Estimates for ideal, clean interfaces

Nb5Si3(110) [I4/mcm]/Mo3Ga(110) [Pm-3n] interface by ML-estimated r2SCAN+rVV10 → work of separation per unit area 4.8 J m⁻²
Fm-3m Ag(100) on I4/mmm TaNi2(110) by ML-estimated r2SCAN+rVV10 → work of separation per unit area 2.88 J m⁻²
In(001) [I4/mmm]/MnTe(10-10) [P6_3/mmc] interface by ML-estimated r2SCAN+rVV10 (remark: this method failed a lab check: work of separation) → work of separation per unit area 0.54 J m⁻²
I4/mmm WSi2(001) on R-3c Ni3C(10-14) by ML-estimated r2SCAN+rVV10 → work of separation per unit area 4.89 J m⁻²
PtIn2(111) [Fm-3m]/HoS(100) [Fm-3m] interface by ML-estimated r2SCAN+rVV10 → work of separation per unit area 1.33 J m⁻²
Ti2GaN(0001) [P6_3/mmc]/GeAsSe(001) [Pnna] interface by ML-estimated r2SCAN+rVV10 (remark: this method failed a lab check: work of separation) → work of separation per unit area 2.59 J m⁻²
BaSb2O6(11-20) [P-31m]/CrN(100) [Fm-3m] interface by ML-estimated r2SCAN+rVV10 → work of separation per unit area 2.15 J m⁻²
TaP(103) [I4_1md]/NiSb(10-10) [P6_3/mmc] interface by ML-estimated r2SCAN+rVV10 → work of separation per unit area 1.41 J m⁻²